Estimated by a model fitted to DFT

At the ML-predicted r2SCAN+rVV10 level, CuAu3(100) grown on LaCuOSe(102) (remark: this method failed a lab check: work of separation) shows an ideal work of separation of 1.44 J m⁻².
According to ML-predicted r2SCAN+rVV10, Al(110) grown on Nb3Al2C(100) has an ideal work of separation of 3.37 J m⁻².